Formula, Symmetry, Theory, Interband ε2 (0.75 eV)
Pt6GaAl, "P4/mmm, tetragonal", ML-DFT-r2SCAN, 20.8
La3Ir2Co2Si4, "Immm, orthorhombic", ML-DFT-r2SCAN, 34.7
MgRh12B6, R-3m, ML-DFT-r2SCAN, 58
Cr2Mn, "I4/mmm, tetragonal", ML-DFT-r2SCAN, 21.3
Ni2SeTe, Cmm2, ML-DFT-r2SCAN, 39.1
La2YBeZn2Ge6, "P1, triclinic", ML-DFT-r2SCAN, 39.2
CaMoB3, "P2_1/m, monoclinic", ML-DFT-r2SCAN, 33.7
ScRhGe, "Pnma, orthorhombic", ML-DFT-r2SCAN, 30.4
Y2NbP5Ru5Au, "Pmmm, orthorhombic", ML-DFT-r2SCAN, 30.4
ThRh3GeB, Cmcm, ML-DFT-r2SCAN, 28.2
Nb12Cu3Al, "Pmmm, orthorhombic", ML-DFT-r2SCAN, 81
Pt2AlTe6, P-31m, ML-DFT-r2SCAN, 24.5
TiV5Ag2, "P-4m2, tetragonal", ML-DFT-r2SCAN, 64
Ca5Pd6Ga, "Immm, orthorhombic", ML-DFT-r2SCAN, 54
LaMg4Zn2, Cmmm, ML-DFT-r2SCAN, 44.2
La2Ni2Zn3Sn, "Cmmm, orthorhombic", ML-DFT-r2SCAN, 48.9